Estimates only: a machine-learned model predicted what each named method would give, and no value below is a calculation or measurement. Some random noise has been added.

Modelling the Cr/Si(111) heterointerface hosting interstitial H (remark: an idealized interface) with estimated r2SCAN, one finds that the interfacial segregation energy (energy at the preferred interface site, taking the semiconductor interior as zero) is about -1.27 eV.
As for the Ti_i defect in the interfacial region of TiGa3/Si(001) (remark: an idealized interface), the minimum segregation energy (interface minus semiconductor interior, at the most favourable site) with estimated r2SCAN comes out at -1.7 eV.
Using estimated r2SCAN, we find that the minimum segregation energy (interface minus semiconductor interior, at the most favourable site) for YNi on Ge(110) with one Se atom in place of a host Ge atom at the interface (remark: an idealized interface) is about -3.0 eV.
Based on estimated r2SCAN, the best-site segregation energy (interface minus semiconductor interior) for a single Pd interstitial sitting between the amorphous Ga2O3 film and the Si(001) surface (remark: an idealized interface; a learned potential made the glass) is estimated at -0.2 eV.
The estimated r2SCAN functional places the interfacial segregation energy for an interface between Ti5Sn3 (relaxed from COD 1541129) and Si(111) containing a substitutional Ge atom (remark: an idealized interface) at -0.5 eV.
For the W_i defect placed at the VGe2-on-Si(111) interface (remark: an idealized interface), the segregation energy at the estimated r2SCAN level of theory is -1.7 eV.
The predicted interface segregation energy (referenced to the dopant inside the semiconductor, negative if the best interface site attracts it) for the ZrCr2 (relaxed from COD 1524738)/Si(001) interface with one Te atom in place of a host Si atom (remark: an idealized interface), using estimated r2SCAN, is -1.65 eV.
At the estimated r2SCAN level, the interface segregation energy (referenced to the dopant inside the semiconductor, negative if the best interface site attracts it) for a single Mn interstitial at the buried interface of Sr-covered Si(110) (remark: an idealized interface) is about -2.17 eV.
The table lists the estimated r2SCAN bulk-to-interface segregation energy for NiGa on Si(111) with one Fe atom in an interstitial position at the interface (remark: an idealized interface) as -1.8 eV.
Modelling one Cl atom in an interstitial position at an interface site in the LaPb3/Ge(001) stack (remark: an idealized interface) with estimated r2SCAN, one finds that the interfacial segregation energy is about -4.1 eV.
Turning to an interstitial Cl atom in the interfacial region of Pd/Si(111) (remark: an idealized interface), the estimated r2SCAN dopant segregation energy (best interface site relative to the semiconductor interior, negative if the interface is preferred) amounts to -2.9 eV.
